Approximate values: calculated results with some random noise added.

In approximate r2SCAN with HSE06 band edges, the p-type Schottky barrier associated with Au on InAlAs2(001) (remark: this method failed a lab check: a barrier's change between two contacts on one III–V crystal; this method failed a lab check: a barrier's change between two nitrides or other such compounds on Si or Ge) is about 0.9 eV.
Within the approximate r2SCAN+rVV10 with HSE06 band edges approximation, the p-type Schottky barrier for the LaMg(111)/cubic HfO₂(111) interface (remark: this method failed a lab check: a barrier's change between two metals on one substrate) takes the value 4.52 eV.
Within the approximate r2SCAN with HSE06 band edges approximation, the p-type Schottky barrier for the a-HfO₂–crystalline NbTaN₂ interface, with 2 interfacial O atoms per nm² (remark: a learned potential made the glass; doubtful) takes the value 3.95 eV.
The short answer is that the approximate r2SCAN with HSE06 band edges p-type Schottky barrier for ScSi on β-Ga2O3(001) (remark: this method failed its lab check) is 4.3 eV.
Estimated p-type Schottky barrier for the LaRh₂(100)/ZnO(112̄0) interface (remark: this method failed a lab check: a barrier's change between two metals on one substrate) (approximate r2SCAN+rVV10 with HSE06 band edges): about 2.5 eV.
Density functional theory with approximate r2SCAN with HSE06 band edges puts the p-type Schottky barrier for RhGa/diamond(110) (remark: this method failed its lab check) at about 1.32 eV.
Approximate r2SCAN with hybrid band edges | Si covered by a-SiO₁.₇₁N₀.₁₉ (remark: a learned potential made the glass; this method failed its lab check) | valence-band offset ΔE_v (barrier for holes) | 4.96 eV
In this work, the p-type Schottky barrier for TaN on Si(110) (remark: this method failed its lab check) at the approximate r2SCAN with HSE06 band edges level is 0.7 eV.
Approximate r2SCAN+rVV10 with HSE06 band edges p-type Schottky barrier for Fm-3m Ag(100) on P63/m Ba4Ta2O9(0001) (remark: this method failed a lab check: a barrier's change between two metals on one substrate): 1.0 eV.
If approximate r2SCAN with hybrid band edges is used for amorphous Ti0.9Ga0.1O1.95 on GaN (remark: a learned potential made the glass), the resulting valence-band offset ΔE_v (barrier for holes) is about 0.81 eV.
